Values estimated by a neural network

Formula  Space group  Theory  DD-r2SCANH minimum direct gap minus fundamental gap [eV]
Ba2SiS4  Fdd2  ML-DD-r2SCANH with spin-orbit coupling  0.024
Li4Sr3Ge2N6  P21  ML-DD-r2SCANH with spin-orbit coupling  0.011
Ag2 Cs1 Sc9 Se24 Y4  Pm  ML-DD-r2SCANH with spin-orbit coupling  0.094
Na3LiTaNb3O12  P-1  ML-DD-r2SCANH with spin-orbit coupling  0.033
LiBaCl3  Pm-3m  ML-DD-r2SCANH with spin-orbit coupling  0.049
Al1 I4 Y1  C2/m  ML-DD-r2SCANH with spin-orbit coupling  0.178
Ag2 In2 Sn1 Te6  Cc  ML-DD-r2SCANH with spin-orbit coupling  0.005
As3 Rb5 Sn1  Pnma  ML-DD-r2SCANH with spin-orbit coupling  0.025
Cu2 S3 Si1  Cc  ML-DD-r2SCANH with spin-orbit coupling  0.018
C1 Mn2 N2 O2  P3̄m1  ML-DD-r2SCANH  0.103
Cs1 F3 In1  P1  ML-DD-r2SCANH  0.375
Ag2Al2Te3S  C2  ML-DD-r2SCANH with spin-orbit coupling  0.000